Surrogate-model predictions

Crystal, Theory, Remark, Result
orthorhombic RuB2(110)/hexagonal Ru(0001) stack, estimated r²SCAN+rVV10, -, separation work 4.7 J/m²
Fm-3m TaC(100) on Fm-3m HoAs(100), estimated r²SCAN+rVV10, -, separation work 1.2 J/m²
rhombohedral BaGeF6(01-12)/orthorhombic Sr3SiO(010) stack, estimated r²SCAN+rVV10, -, separation work 1.4 J/m²
tetragonal YSi2(001)/orthorhombic Ru5Si3(100) stack, estimated r²SCAN+rVV10, -, separation work 4.5 J/m²
orthorhombic YSi(010)/hexagonal ZnS(0001)B stack, estimated r²SCAN+rVV10, this method failed a lab check: work of separation, separation work 1.5 J/m²
cubic VIr3(111)/trigonal Ta2N(11-2-1) stack, estimated r²SCAN+rVV10, -, separation work 5 J/m²
Zr-terminated Zr2SnC(0001)–Hf(0001) interface, estimated r²SCAN+rVV10, "this method has passed no lab check, and failed one on pairs that react", ideal work of separation (W_sep) 3.6 J/m²
orthorhombic BaCu2S2(100)/tetragonal Ca3BN3(110) stack, estimated r²SCAN+rVV10, -, separation work 1.5 J/m²